Machine-learning estimates, not calculations

## HfO2 (Pca21, #29), Lu–Na complex (Lu(Hf)–Na(Hf))
ML-HSE results
binding energy (Lu(Hf)[−] + Na(Hf)[0] ⇌ (Lu(Hf)–Na(Hf))[−], positive = bound): 0.41 eV

## rhombohedral AlLaO3, In–vacancy complex (In(La)–V(La))
ML-estimated HSE results
binding energy (E_F at the VBM, positive = bound): 0.13 eV

## ordered Hf0.5Zr0.5O2 (Pc, #7), In–Y complex (In(Zr)–Y(Zr)), ordered alloy
surrogate HSE results
binding energy (E_F at the CBM, positive = bound): -0.14 eV

## diamond cubic Si (Fd-3m, #227), F–Mn complex (F(i)–Mn(i))
estimated HSE results
binding energy (E_F at the CBM, positive = bound): 1.12 eV

## cubic diamond (C), Au–H complex (Au(C)–H(i))
ML-predicted HSE results
binding energy (Au(C)[2−] + H(i)[0] ⇌ (Au(C)–H(i))[2−], positive = bound): 2.64 eV

## 2H-MoS2 (P63/mmc, #194), I–Sb complex (I(S)–Sb(Mo))
ML-estimated HSE results
binding energy (neutral pair from neutral constituents, positive = bound): 1.89 eV

## rutile TiO2 (P42/mnm, #136), C–Si complex (C(Ti)–Si(O))
ML-HSE results
binding energy (C(Ti)[0] + Si(O)[−] ⇌ (C(Ti)–Si(O))[−], positive = bound): 2.13 eV

## α-Ge, Te-vacancy complex (Te(Ge)–V(Ge))
ML-estimated HSE results
binding energy (Te(Ge)[2+] + V(Ge)[4−] ⇌ (Te(Ge)–V(Ge))[2−], positive = bound): 2.7 eV